formula	functional	remark	predicted optical band gap E_g from the Tauc plot [eV]
amorphous Hf48Y22Al20La10 oxide	ML-r2SCAN with HSE06's shift	a learned potential made the glass; this method failed a lab check	5.6